## ZnGeO₃(0001) (R3̄)/Bi₂Te₂S(0001) (R3̄m) heterojunction
ML-r²SCAN+rVV10 with HSE06 band edges results
valence offset (film less substrate): -1.67 eV

## Ba₂Pd₃PtTl₂Al₂ (1 0 1̄) surface (space group No. 6)
ML-RPBE results
adsorption energy of O by RPBE: -1.05 eV

## CrCo₆Ga₅ (1 1 1) surface (space group No. 65)
ML-r²SCAN results
surface energy: 2.04 J/m2

## LaY₃Pt₂ (space group No. 26)
ML-r²SCAN results
estimated band gap: 0.00 eV

## calcium (space group No. 229), dilute-limit La incorporation
ML-r²SCAN results
heat of solution from its element: 0.65 eV

## LiBa₄W₂N₇ (space group No. 13), native W interstitial (Wᵢ), in the growth that favours it most
ML-r²SCAN with HSE06 band edges results
remark: further charges may be stable
formation energy with Fermi level in mid gap: 4.25 eV

## Si₁₋ₓSnₓ (x = 0.9375)/Si interface, coherently strained to (001)-oriented Si₀.₇₅Ge₀.₂₅
ML-HSE06 + spin-orbit coupling results
remark: this method failed a lab check
electron barrier from the first layer into the second: -0.29 eV

## Rh₂P/Ga₂AsP(110) Schottky junction
ML-r²SCAN results
interface energy: 0.91 J/m²

## 1L ZrNCl/Sb(0001) interface
ML-r²SCAN+rVV10 with HSE06 band edges results
remark: this method failed a lab check
electron barrier: 0.22 eV

## silver indium oxide (space group No. 166)
ML-HSE06 results
static dielectric constant: 8.1

## NbPtSi/Si(111) Schottky junction
ML-r²SCAN results
interface energy: 0.91 J/m²

## ZrSi₃ on a-HfO₂
ML-r²SCAN results
remark: a learned potential made the glass; this method failed a lab check
effective work function: 3.79 eV

## cuprous fluoride (space group No. 107)
ML-r²SCAN+U results
hole mass: 3.23 m_e

## Sc₈In₈SiAu₇ (space group No. 139), neutral Au monovacancy (V_Au), Au-rich
ML-r²SCAN results
formation energy: 1.58 eV

## BaTaWTe4 (space group Pmmn)
ML-HSE06 results
estimated band gap: 0.04 eV

## iron (space group No. 223), dilute-limit Bi incorporation
ML-r²SCAN results
heat of solution from its element: 2.33 eV

## amorphous As7Ge15S5Te73
ML-r²SCAN+D3 results
remark: a learned potential made the glass
formation energy: 0.08 eV/atom

## glassy (SiO₂)₀.₆₈₂(B₂O₃)₀.₁₁₆(ZrO₂)₀.₁₆₂(P₂O₅)₀.₀₄
ML-r²SCAN+rVV10 results
remark: a learned potential made the glass
Young's modulus: 56 GPa

## glassy Hf₀.₅₇Zr₀.₄₃O₁.₄₅₅N₀.₃₆₄
ML-r²SCAN with HSE06's shift results
remark: a learned potential made the glass; this method failed a lab check
estimated Tauc gap: 3.74 eV

## Hg₀.₅Zn₀.₃₁₂₅Mg₀.₁₈₇₅Te/Zn₀.₁₈₇₅Cd₀.₆₈₇₅Mg₀.₁₂₅Te interface, coherently strained to (110)-oriented CdTe
ML-HSE06 + spin-orbit coupling results
remark: this method failed a lab check
hole barrier from the first layer into the second: 0.24 eV

## glassy (HfO₂)₀.₆₅₅(Al₂O₃)₀.₂₁₂(TiO₂)₀.₁₃₃
ML-r²SCAN+rVV10 results
remark: a learned potential made the glass
formation energy: -3.52 eV/atom

## CuLa₃Ga₁₀ (space group No. 47)
ML-r²SCAN+rVV10 results
formation energy: -0.63 eV/atom

## Ba₂Mg(BO₃)₂ (space group No. 12)
ML-r²SCAN results
hole mass: 2.16 m_e

## Rb₂GaI₅ (space group No. 123)
ML-r²SCAN results
electron effective mass: 0.38 m_e

## Si₀.₅₆₂₅Ge₀.₄₀₆₂₅Sn₀.₀₃₁₂₅/Si₀.₇₁₈₇₅Ge₀.₁₅₆₂₅Sn₀.₁₂₅ interface, coherently strained to (001)-oriented Ge₀.₉Sn₀.₁
ML-HSE06 + spin-orbit coupling results
remark: this method failed a lab check
electron barrier from the first layer into the second: -0.01 eV

## Bi3SbO7 (space group Aem2)
ML-HSE06 results
electronic permittivity: 5.06

## amorphous SiO2/HfO2 with an oxide layer of 75% Ta and 25% Rb
ML-r²SCAN results
remark: a learned potential made the glass; this method failed a lab check; the HfO2 is largely crystalline
threshold shift: -0.809 V

## Pr₄O₄S₃ (space group No. 38), at 300 K
ML-r²SCAN results
isotopically pure lattice thermal conductivity: 7.4 W/(m K)

## PbI₂(0001) (P6₃mc) [4H polytype] contacted by Ni₂Si(001) (Pnma)
ML-r²SCAN+rVV10 with HSE06 band edges results
remark: this method failed a lab check
electron barrier: -0.18 eV

## V₂Ge₂S₇ (space group No. 2)
ML-r²SCAN+U results
formation energy: -0.70 eV/atom

## monolayer SnSe2 on VS2
ML-r²SCAN+rVV10 results
unrelaxed work of separation: 0.26 J/m²

## strontium aluminate (space group No. 8)
ML-r²SCAN results
electronic permittivity by r2SCAN: 2.77